Crystal; Symmetry; System; Functional; Remark; Result
monoclinic In₇Mg₁₆BiP₈N₃₂; Cm, #8; (110) face; ML-r2SCAN; -; surface energy σ 1.42 J/m2
HfMo₂(100) (Fd3̄m) contact on SiO₂(001) (P4₁2₁2); -; -; ML-r2SCAN+rVV10 with HSE06 band edges; this method failed a lab check; E_c − E_F at the interface 2.70 eV
cubic strontium monoxide; Fm3̄m, #225; oxygen vacancy diffusion, ion charge: -2, path: the easiest; ML-HSE06 on a learned potential's paths; -; diffusion energy barrier 1.59 eV
monoclinic NiLiF₄; C2/m, #12; -; ML-r2SCAN+U+rVV10; -; modulus of rigidity (G) 35.9 GPa